ML-r2SCAN+rVV10 predicts that triclinic Na₂Mn₃BeIn₂Te₈ (space group P1) has a formation energy from the elements of -0.60 eV atom⁻¹.